Estimated by a model fitted to DFT

monoclinic hafnium(IV) oxide, pair made of the O self-interstitial and Li in an interstitial position
functional: estimated HSE06
remark: shallow levels aren't counted
(+/-) charge transition level above the VBM: 2.12 eV

quartz (silicon(IV) oxide) (space group P3221), pair made of a vacant Si site and Ca on the Si site
functional: estimated HSE06
remark: shallow levels aren't counted
(2-/3-) charge transition level above the VBM: 5.55 eV